# Machine-learning estimates for possibly hypothetical materials (not calculations)

With ML-DFT-r2SCAN, we obtain for amorphous SiO$_{2}$/HfO$_{2}$ with a mixed-oxide dipole layer (75% Sn, 25% Ce) (remark: a learned potential made the glass; this method failed a lab check; the HfO2 is largely crystalline) a gate threshold voltage shift of -0.168 V.

Calculations on amorphous Sb12Zr74Se14 with ML-r²SCAN+rVV10 (remark: a learned potential made the glass) yield a material density of 6.54 g/cc.